A fitted model's guesses for possibly hypothetical materials (not calculations):

formula & symmetry & system & theory & remark & result \\
\hline
junction between In0.3125Ga0.6875As and Al0.125Ga0.875As0.8125P0.1875, (110) orientation, at the in-plane lattice constant of InP & - & - & ML-HSE06 + SOC & this method failed a lab check & E_v(In0.3125Ga0.6875As) - E_v(Al0.125Ga0.875As0.8125P0.1875) 0.03 eV \\
Y5Si3 on ZnO(10-10) & - & - & ML-DFT (r2SCAN) & - & specific interfacial energy -3.86 J m⁻² \\
GaH2TaO4·H2O & P2_1/m, no. 11 & (10-1)-oriented surface, from the bulk band edges & ML-hybrid DFT (HSE06) & - & ionisation energy 7.18 eV \\
dipotassium tetrathionate (KS2O3) & Cc, no. 9 & In interstitial defect (In_{i}) & ML-DD-RSH-CAM & further charges may be stable & (0/-) CTL above the VBM 5.00 eV \\
SnNa2GeS4 & P-1, no. 2 & (100)-oriented surface & ML-DFT (r2SCAN) & - & ionisation energy 5.21 eV \\
Pt3Sn(111)/BaO(110) (rock salt type) stack & - & - & ML-r2SCAN+rVV10 with HSE06 band edges & - & Schottky barrier height for electrons 1.20 eV \\
P4/mmm FeNi(001) on P21/c HfO2(10-1) & - & - & ML-r2SCAN+rVV10 with HSE06 band edges & this method failed a lab check & Schottky barrier height for electrons 1.77 eV \\
Ibam SiSe2(110) on top of I4/mmm Sr4As2O(001) & - & - & ML-r2SCAN+rVV10 with HSE06 band edges & - & E_v(SiSe2) - E_v(Sr4As2O) -2.18 eV \\
Zn3YP4O12 & P-1, no. 2 & - & ML-r2SCAN+U & - & incompressibility 63 GPa \\
Au4Cu15Ge & P4/mmm, no. 123 & (201)-oriented surface & ML-RPBE & - & O adsorption energy (RPBE) 0.86 eV \\
junction between In0.0625Ga0.9375Sb and MgS0.125Se0.3125Te0.5625, (001) orientation, at the in-plane lattice constant of GaSb & - & - & ML-HSE06 + SOC & this method failed a lab check & E_c(MgS0.125Se0.3125Te0.5625) - E_c(In0.0625Ga0.9375Sb) 0.62 eV \\
Au4AgMg5 & P4/mmm, no. 123 & - & ML-DFT (r2SCAN) & - & plasma frequency ω_p 8.12 eV \\